At the ML-DFT-r2SCAN level, LuGdO2 [R-3m] shows a bulk elastic modulus of 131 GPa.
At the ML-DFT-r2SCAN level, Tm3Au3Sb4 [I-43d] shows a bulk elastic modulus of 89 GPa.
According to ML-DFT-r2SCAN, LaCu2YAl [#119] has a bulk elastic modulus of 70 GPa.
At the ML-DFT-r2SCAN level, La2IrPd3Ge4 [#42] shows a bulk elastic modulus of 122 GPa.
According to ML-DFT-r2SCAN, Zr6TiIn5 [#10] has a bulk elastic modulus of 99 GPa.
According to ML-DFT-r2SCAN, NbV12Pt3Rh [#129] has a bulk elastic modulus of 214 GPa.
At the ML-DFT-r2SCAN level, La6Ir3Se [#11] shows a bulk elastic modulus of 48 GPa.
According to ML-DFT-r2SCAN, CoNb4C2S4 [#12] has a bulk elastic modulus of 135 GPa.
At the ML-DFT-r2SCAN level, Mn2Ir4SbBi [#141] shows a bulk elastic modulus of 174 GPa.
At the ML-r2SCAN+U+rVV10 level, Mn15Ge2I27Cl [#147] shows a bulk elastic modulus of 21 GPa.
According to ML-r2SCAN+U, LuCuMn2O4 [#164] has a bulk elastic modulus of 126 GPa.
According to ML-DFT-r2SCAN, C7H3Br2N [C2/m] has a bulk elastic modulus of 10 GPa.
According to ML-r2SCAN+rVV10, MnCO4 [#2] has a bulk elastic modulus of 70 GPa.
According to ML-DFT-r2SCAN, Y2Sc4O9 [#185] has a bulk elastic modulus of 166 GPa.
According to ML-r2SCAN+rVV10, Ag2SnGeSe4 [Pmn21] has a bulk elastic modulus of 40 GPa.
According to ML-DFT-r2SCAN, Na2AgP [#194] has a bulk elastic modulus of 39 GPa.
At the ML-r2SCAN+rVV10 level, Li2AgSbSe4 [#82] shows a bulk elastic modulus of 34 GPa.
According to ML-DFT-PBEsol, K2LaY4UTe8 [#99] has a bulk elastic modulus of 43 GPa.
According to ML-DFT-r2SCAN, Sm2MgS4 [Fd-3m] has a bulk elastic modulus of 65 GPa.
According to ML-DFT-r2SCAN, LiBBr4 [#112] has a bulk elastic modulus of 10 GPa.
According to ML-DFT-r2SCAN, Hf4ZnGe2S4O5 [#63] has a bulk elastic modulus of 101 GPa.
At the ML-DFT-r2SCAN level, Ca2CoCuAs2 [#187] shows a bulk elastic modulus of 69 GPa.
According to ML-r2SCAN+rVV10, Sr2As3P3Se12 [#8] has a bulk elastic modulus of 23 GPa.
At the ML-DFT-r2SCAN level, Hf3NbN [#85] shows a bulk elastic modulus of 164 GPa.